Machine-learning estimates, not calculations

Formula; Symmetry; System; Method; Migration energy [eV]
Al2O3; -; interstitially diffusing Mn with charge +3, θ-phase; ML-estimated r2SCAN; 0.97
SiC; P63mc; manganese hopping via vacancies, 4H, on Si's site, paired with a vacancy of Si, charge +3; ML-predicted HSE06; 5.57